orthorhombic YMgIn6Si2Ir4 in Cmcm, orthorhombic by ML-DFT (r2SCAN) -> position of the reflectivity dip 483 nm
orthorhombic Y2Pt2Zn3 in Cmmm, orthorhombic by ML-DFT (r2SCAN) -> position of the reflectivity dip 430 nm
tetragonal CoCuGa3 in I4mm, tetragonal by ML-DFT (r2SCAN) -> position of the reflectivity dip 544 nm
Zr6Cu2Bi3Au in P4mm by ML-DFT (r2SCAN) -> position of the reflectivity dip 496 nm
orthorhombic Mg5Sc2In5Ir12 in Pbam, orthorhombic by ML-DFT (r2SCAN) -> position of the reflectivity dip 485 nm
hexagonal YbSc18Ni4Ag6 in P-62m, hexagonal by ML-DFT (r2SCAN) -> position of the reflectivity dip 494 nm
orthorhombic La2Ir2Ga in Immm, orthorhombic by ML-DFT (r2SCAN) -> position of the reflectivity dip 528 nm
trigonal Hf3IrCu2 in P-3m1, trigonal by ML-DFT (r2SCAN) -> position of the reflectivity dip 390 nm
hexagonal LaTiB4 in P6/mmm, hexagonal by ML-DFT (r2SCAN) -> position of the reflectivity dip 570 nm
tetragonal Sr2MgPt3Sb4 in P-4m2, tetragonal by ML-r²SCAN+rVV10 -> position of the reflectivity dip 579 nm
orthorhombic Ga3Fe3Cu2SnPd3 in Pmmm, orthorhombic by ML-DFT (r2SCAN) -> position of the reflectivity dip 496 nm
tetragonal MgSc3NbCdCo4 in I4/mmm, tetragonal by ML-DFT (r2SCAN) -> position of the reflectivity dip 563 nm
tetragonal LaMn3Ni12 in P4/mmm, tetragonal by ML-DFT (r2SCAN) -> position of the reflectivity dip 615 nm
tetragonal Ti2RhPtCu2In2 in P-4m2, tetragonal by ML-DFT (r2SCAN) -> position of the reflectivity dip 466 nm
monoclinic Ba3ScNbNi4 in P2/m, monoclinic by ML-DFT (r2SCAN) -> position of the reflectivity dip 502 nm
Sc8Ag3In4N5 in Pmm2 by ML-DFT (r2SCAN) -> position of the reflectivity dip 494 nm